# Values estimated by a neural network for materials that may not exist (not calculations)

a-In0.8Ba0.2O1.4/WS2 monolayer
functional: ML-r2SCAN with hybrid band edges
remark: a learned potential made the glass; this method failed a lab check
electron barrier from WS2 into In0.8Ba0.2O1.4: -0.22 eV

a-Be0.7Er0.3O1.15/GaN
functional: ML-r2SCAN with hybrid band edges
remark: a learned potential made the glass; this method failed a lab check; 4f levels left out
electron barrier from GaN into Be0.7Er0.3O1.15: 2.26 eV

a-Hf0.8Sc0.2O1.9/SiGe
functional: ML-r2SCAN with hybrid band edges
remark: a learned potential made the glass; this method failed a lab check
electron barrier from SiGe into Hf0.8Sc0.2O1.9: 2.06 eV

amorphous Zr0.7Si0.3O2 on monolayer WS2
functional: ML-r2SCAN with hybrid band edges
remark: a learned potential made the glass; this method failed a lab check
electron barrier from WS2 into Zr0.7Si0.3O2: 1.56 eV

a-Si0.7Zn0.3O1.7/GaN
functional: ML-r2SCAN with hybrid band edges
remark: a learned potential made the glass; this method failed a lab check
electron barrier from GaN into Si0.7Zn0.3O1.7: 2.64 eV

a-Dy0.7Nb0.3O1.8/Ga2AsSb
functional: ML-r2SCAN with hybrid band edges
remark: a learned potential made the glass; this method failed a lab check; 4f levels left out
electron barrier from Ga2AsSb into Dy0.7Nb0.3O1.8: 1.91 eV

a-Si0.8Sm0.2O1.9/Si
functional: ML-r2SCAN with hybrid band edges
remark: a learned potential made the glass; this method failed a lab check; 4f levels left out
electron barrier from Si into Si0.8Sm0.2O1.9: 2.54 eV

a-B0.8Si0.2Se1.6/4H-SiC
functional: ML-r2SCAN with hybrid band edges
remark: a learned potential made the glass; this method failed a lab check
electron barrier from 4H-SiC into B0.8Si0.2Se1.6: 1.40 eV

a-ZrO1.45N0.36/Si
functional: ML-r2SCAN with hybrid band edges
remark: a learned potential made the glass; this method failed a lab check
electron barrier from Si into Zr1O1.45N0.36: 0.76 eV

a-Ge0.9Hf0.1O2/Si
functional: ML-r2SCAN with hybrid band edges
remark: a learned potential made the glass; this method failed a lab check
electron barrier from Si into Ge0.9Hf0.1O2: 0.74 eV

a-P0.6Mg0.4O1.9/GaN
functional: ML-r2SCAN with hybrid band edges
remark: a learned potential made the glass; this method failed a lab check
electron barrier from GaN into P0.6Mg0.4O1.9: 4.14 eV

a-Sc0.9Hf0.1O1.55/MoTe2 monolayer
functional: ML-r2SCAN with hybrid band edges
remark: a learned potential made the glass; this method failed a lab check
electron barrier from MoTe2 into Sc0.9Hf0.1O1.55: 2.25 eV

amorphous Hf0.7Lu0.3O1.85 on monolayer MoS2
functional: ML-r2SCAN with hybrid band edges
remark: a learned potential made the glass; this method failed a lab check
electron barrier from MoS2 into Hf0.7Lu0.3O1.85: 2.73 eV

a-NbTaO5/MoS2 monolayer
functional: ML-r2SCAN with hybrid band edges
remark: a learned potential made the glass; this method failed a lab check
electron barrier from MoS2 into NbTaO5: 0.64 eV

a-SnZrO4/MoS2 monolayer
functional: ML-r2SCAN with hybrid band edges
remark: a learned potential made the glass; this method failed a lab check
electron barrier from MoS2 into SnZrO4: 0.18 eV

a-SiO1.45N0.36/GaAs
functional: ML-r2SCAN with hybrid band edges
remark: a learned potential made the glass; this method failed a lab check
electron barrier from GaAs into Si1O1.45N0.36: 3.52 eV

a-Al0.9N0.1O1.5/GaN
functional: ML-r2SCAN with hybrid band edges
remark: a learned potential made the glass; this method failed a lab check
electron barrier from GaN into Al0.9N0.1O1.5: 2.61 eV

a-SiO0.44N1.04/4H-SiC
functional: ML-r2SCAN with hybrid band edges
remark: a learned potential made the glass; this method failed a lab check
electron barrier from 4H-SiC into Si1O0.44N1.04: 1.95 eV

a-Ta0.8Ti0.2O2.4/InAlAs2
functional: ML-r2SCAN with hybrid band edges
remark: a learned potential made the glass; this method failed a lab check
electron barrier from InAlAs2 into Ta0.8Ti0.2O2.4: 0.80 eV

amorphous InPO4 on SiGe
functional: ML-r2SCAN with hybrid band edges
remark: a learned potential made the glass; this method failed a lab check
electron barrier from SiGe into InPO4: 0.89 eV

a-Zn0.6B0.4O1.2/InAs
functional: ML-r2SCAN with hybrid band edges
remark: a learned potential made the glass; this method failed a lab check
electron barrier from InAs into Zn0.6B0.4O1.2: 2.48 eV

amorphous Nb0.6Sc0.4O1.8N0.2 on InSb
functional: ML-r2SCAN with hybrid band edges
remark: a learned potential made the glass; this method failed a lab check
electron barrier from InSb into Nb0.6Sc0.4O1.8N0.2: 1.90 eV

a-Pr0.5Y0.5O1.29N0.14/GaN
functional: ML-r2SCAN with hybrid band edges
remark: a learned potential made the glass; this method failed a lab check; 4f levels left out
electron barrier from GaN into Pr0.5Y0.5O1.29N0.14: 1.21 eV

a-Hf0.9Si0.1O1.45N0.36/MoS2 monolayer
functional: ML-r2SCAN with hybrid band edges
remark: a learned potential made the glass; this method failed a lab check
electron barrier from MoS2 into Hf0.9Si0.1O1.45N0.36: 2.08 eV